Surrogate-model predictions

Q: What does ML-HSE06 give for the Fe_{Hf}-W_{Hf} complex in monoclinic HfO₂ (space group P2₁/c) (remark: shallow levels aren't counted)?
A: The (2−/3−) charge transition level above the VBM is 5.33 eV.

Q: What does estimated HSE06 give for Zr on Be's site next to interstitial F in wurtzite BeO (space group P63mc)?
A: The binding energy (energy released on pairing) for Zr_{Be}⁰ + Fᵢ⁻ ⇌ (Zr_{Be}-Fᵢ)⁻ is 1.43 eV.

Q: What does estimated HSE06 give for Ba on W's site next to F on S's site in 2H-WS2 (space group P63/mmc)?
A: The binding energy (energy released on pairing) for Ba_{W}⁻ + F_{S}⁺ ⇌ (Ba_{W}-F_{S})⁰ is 2.25 eV.

Task: estimate the ML-estimated HSE06 result for Y migration by the interstitial mechanism in Si3N4 (space group P63/m) (β-phase, charge +1).
Answer: migration barrier 0.3 eV

Task: estimate the surrogate HSE06 result for Y on Zn's site next to interstitial K in zinc-blende ZnSe (space group F-43m) (remark: shallow levels aren't counted).
Answer: (2+/0) charge transition level above the VBM 2.35 eV

Q: What does ML-estimated HSE06 give for the Al_{Ga}-Mnᵢ complex in InGaZnO₄ (space group P2/m) (alloy with ordered site occupancy) (remark: shallow levels aren't counted)?
A: The (+/0) charge transition level above the VBM is 2.76 eV.

Q: What does ML-HSE06 give for diffusion of interstitial As in SiC (space group P6₃mc) (4H, net charge 0)?
A: The migration barrier is 1.66 eV.

Task: estimate the ML-predicted HSE06 result for the Hf_{Y}-Naᵢ complex in cubic Y₂O₃.
Answer: binding energy (energy released on pairing) for neutral defects 0.51 eV

Q: What does estimated HSE06 give for diffusion of interstitial As in Y₃Al₅O₁₂ (space group Ia-3d) (garnet, triply positive)?
A: The migration barrier is 1.28 eV.

Task: estimate the ML-predicted HSE06 result for interstitial Be next to interstitial F in wurtzite GaN (space group P63mc).
Answer: binding energy (energy released on pairing) for Beᵢ²⁺ + Fᵢ⁻ ⇌ (Beᵢ-Fᵢ)⁺ 1.62 eV

Task: estimate the estimated HSE06 result for N on As's site next to interstitial Co in zinc-blende GaAs (space group F-43m).
Answer: binding energy (energy released on pairing) for neutral defects 0.12 eV

Q: What does surrogate HSE06 give for a vacancy of O next to interstitial Cu in alpha-quartz SiO2 (space group P3221) (remark: shallow levels aren't counted)?
A: The (0/−) charge transition level below the CBM is 1.65 eV.